Predictions of a model fitted to DFT for materials that may not exist (not calculations).

With ML-r²SCAN+rVV10, we obtain for LiYF4 (112) with a CuAu (101) overlayer (remark: this method failed a lab check) a work of separation of 0.4 J/m².

With ML-r²SCAN+rVV10, we obtain for PbF2 (111) with a CuZn (110) overlayer (remark: this method failed a lab check) a work of separation of 0.6 J/m².

Calculations on Ca(001) on BeO(10−10) (wurtzite structure) with ML-r²SCAN+rVV10 (remark: this method failed a lab check) yield a work of separation of 0.6 J/m².

Calculations on TiAl(101) on K-ended KMgF3(001) (cubic perovskite structure) with ML-r²SCAN+rVV10 (remark: this method failed a lab check) yield a work of separation of 0.4 J/m².

With ML-r²SCAN+rVV10, we obtain for ZnTiO3 (10−14) with a Tl (0001) overlayer (remark: this method failed a lab check) a work of separation of 0.5 J/m².

Calculations on VC (110) with an Os (0001) overlayer with ML-r²SCAN+rVV10 (remark: this method failed a lab check) yield a work of separation of 5.5 J/m².

With ML-r²SCAN+rVV10, we obtain for HfN (110) with an In (101) overlayer (remark: this method failed a lab check) a work of separation of 2.3 J/m².

Calculations on Ir(001) on VSi-ended V3Si(001) (A15 structure) with ML-r²SCAN+rVV10 (remark: this method failed a lab check) yield a work of separation of 5.9 J/m².

With ML-r²SCAN+rVV10, we obtain for Pd(111) on N-ended Ta2N(11−21) (ε-Fe2N structure) (remark: this method failed a lab check) a work of separation of 3.0 J/m².

With ML-r²SCAN+rVV10, we obtain for Ni(111) on SrVO3(110) (cubic perovskite structure) (remark: this method failed a lab check) a work of separation of 1.5 J/m².

Calculations on OsO2 (110) with a K (110) overlayer with ML-r²SCAN+rVV10 (remark: this method failed a lab check) yield a work of separation of 1.9 J/m².

With ML-r²SCAN+rVV10, we obtain for Au(001) on TiSi-ended Ti5Si3(0001) (Mn5Si3 structure) (remark: this method failed a lab check) a work of separation of 3.1 J/m².